Surrogate-model predictions

| compound | symmetry | system | functional | result |
|---|---|---|---|---|
| ZrHfO4 | Pc | complex of a Be-on-Zr substitution and a Be-on-Hf substitution, long-range-ordered alloy | estimated hybrid DFT (HSE06) | binding energy (positive if they attract) (Be_Hf(-1) + Be_Zr(-1) → Be_Hf–Be_Zr(-2)) 0.95 eV |
| diamond cubic Si | Fd-3m | complex of Te at a substitutional site and Ag at a substitutional site | surrogate hybrid DFT (HSE06) | binding energy (positive if they attract) (Ag_Si(0) + Te_Si(+2) → Ag_Si–Te_Si(+2)) 0.98 eV |
| corundum (Al2O3) | - | complex of a Cr interstitial defect and a Si-on-Al substitution | ML-estimated hybrid DFT (HSE06) | binding energy (positive if they attract) (Si_Al(+1) + Cr_i(+3) → Si_Al–Cr_i(+4)) -1.14 eV |
| BN | F-43m | complex of a S-on-N substitution and a Fe-on-B substitution | surrogate hybrid DFT (HSE06) | binding energy (positive if they attract) (Fermi level at the conduction band's bottom) 1.32 eV |